Rough figures, taken from calculations and perturbed at random

Crystal	Symmetry	System	Method	Remark	Result
monoclinic HfO2	P21/c	complex of a Ba_Hf substitution and a Zr atom occupying a Hf site	approximate HSE06	the host may rearrange around Ba_Hf–Zr_Hf(0); the host may rearrange around Ba_Hf(0)	pair binding energy (Ba_Hf(0) + Zr_Hf(0) → Ba_Hf–Zr_Hf(0)) -0.14 eV
wurtzite GaN	P63mc	complex of Cd substituting for Ga and the Li-on-Ga substitution at nearest-neighbour separation	approximate HSE06	-	pair binding energy at total charge -3 -1.21 eV
HfZrO4	Pc	N_O substitution paired with yttrium at a zirconium site, an ordered alloy	approximate HSE06	-	charge-conserving binding energy for N_O(+1) + Y_Zr(-1) → N_O–Y_Zr(0) 0.21 eV
4H-SiC	-	B on the C sublattice with the V_Si defect as its nearest neighbour	approximate HSE06	B_C–v_Si can rearrange into a lower defect; v_Si can rearrange into a lower defect	fixed-charge binding energy (q = +3) 2.71 eV
alpha-Al2O3	R-3c	nearest-neighbour configuration of the N_O substitutional defect and Si on the Al sublattice	approximate HSE06	-	pair binding energy at total charge +3 -0.7 eV
zinc-blende GaAs	F-43m	complex of S at a site normally held by As and Ga at a site normally held by As at nearest-neighbour separation	approximate HSE06	-	energy released by the reaction Ga_As(-1) + S_As(+1) → Ga_As–S_As(0) 0.67 eV
monoclinic ZrO2	-	Ga on Zr's site next to a vacancy of O	approximate HSE06	-	defect-pair binding energy for Ga_Zr(-1) + v_O(-1) → Ga_Zr–v_O(-2) 1.65 eV
crystalline InGaZnO4, with Ga and Zn ordered in rows	-	N on O's site next to Sn on Ga's site	approximate HSE06	the host may rearrange around N_O–Sn_Ga(+3); the host may rearrange around N_O(+2)	defect-pair binding energy for N_O(+2) + Sn_Ga(+1) → N_O–Sn_Ga(+3) -1.18 eV
quartz-type GeO2	-	Al_Ge substitutional defect immediately neighbouring an extra H atom between lattice sites	approximate HSE06	the host may rearrange around H_i(-1)	equilibrium binding energy at the conduction band's bottom 0.41 eV
hafnon, HfSiO4	-	vacant O site beside a vacant Hf site	approximate HSE06	the host may rearrange around v_Hf–v_O(+3); v_Hf–v_O(+3) may not be converged; the host may rearrange around v_Hf(+1)	fixed-charge binding energy for v_Hf(+1) + v_O(+2) → v_Hf–v_O(+3) 1.23 eV
diamond-cubic Ge	Fd-3m	extra, interstitial H atom paired with a H atom at an interstitial site	approximate HSE06	-	stabilization energy of the pair in H_i(-1) + H_i(+1) → H_i–H_i(0) 1.91 eV
alpha-quartz SiO2	-	Sn substituting for Si directly beside one N atom in place of a host O atom	approximate HSE06	-	binding energy (positive if they attract) (N_O(0) + Sn_Si(0) → N_O–Sn_Si(0)) 0 eV
wurtzite ZnO	P63mc	Cu_Zn substitution paired with indium in place of one zinc atom	approximate HSE06	-	binding energy (positive if they attract) (Cu_Zn(0) + In_Zn(+1) → Cu_Zn–In_Zn(+1)) 0.05 eV
molybdenite (MoS2)	P63/mmc	first-neighbour pair formed by Se occupying one S site and Cl at a site normally held by S	approximate HSE06	Cl_S–Se_S(0) has its parts in two layers	Fermi-level-dependent binding energy at the conduction band's bottom -0.12 eV
2H-AlN	-	Si atom occupying an Al site beside Sc at an Al site	approximate HSE06	-	binding energy, neutral complex from neutral partners 0.94 eV
Si-I	-	1NN complex of substitutional Te on the Si site with Al substituting for Si	approximate HSE06	-	reaction energy gain for Al_Si(-1) + Te_Si(+2) → Al_Si–Te_Si(+1) 1.39 eV
zinc-blende SiGe	-	nearest-neighbor pair of a missing Ge atom and C at a Si site, an ordered alloy	approximate HSE06	C_Si–v_Ge(-1) can rearrange into a lower defect; C_Si(0) can rearrange into a lower defect; v_Ge(-1) can rearrange into a lower defect	reaction energy gain for C_Si(0) + v_Ge(-1) → C_Si–v_Ge(-1) 0.96 eV
β-Si3N4	P63/m	Si_N-V_N pair	approximate HSE06	-	binding energy with pair and constituents neutral 2.92 eV
diamond	-	As atom occupying a C site paired with As in place of one C atom	approximate HSE06	-	binding energy of the complex formed via As_C(+1) + As_C(+1) → As_C–As_C(+2) -3.18 eV
bixbyite In2O3	Ia-3	Zn_In-Zn_In pair	approximate HSE06	-	binding energy (positive if they attract) (Fermi level at the conduction band's bottom) 0.16 eV
β-Ga2O3	-	one Cl atom in place of a host O atom immediately neighbouring one Si atom in place of a host Ga atom	approximate HSE06	-	neutral-state association energy -1.39 eV
2H-WS2	P63/mmc	Ta_W substitution paired with a V_S vacancy	approximate HSE06	-	energy released by the reaction Ta_W(-1) + v_S(0) → Ta_W–v_S(-1) 0.64 eV
bulk 2H-WSe2	-	O_Se-V_W complex	approximate HSE06	-	binding energy (positive if they attract) (O_Se(0) + v_W(-3) → O_Se–v_W(-3)) 0.42 eV
alpha-SnO	-	Ga on the Sn sublattice and one N atom in place of a host O atom on neighbouring sites	approximate HSE06	-	pair binding energy (Ga_Sn(+1) + N_O(-1) → Ga_Sn–N_O(0)) 0.58 eV